Output of a DFT surrogate

Within ML-r2SCAN+rVV10, Cu2SbSiTe3Se [P63/m] is found to have a K/G of 2.07. Within ML-DFT-r2SCAN, hexagonal SrFe3C2 [P63/mmc, hexagonal] is found to have a lowest plasma frequency ωp of 1.52 eV.